Values estimated by a neural network for known or invented materials.

| formula | method | remark | density ρ [g/cc] |
|---|---|---|---|
| amorphous zirconium lead aluminum oxide (Zr0.5Pb0.29Al0.21O1.605) | ML-r2SCAN+rVV10 | a learned potential made the glass | 5.98 |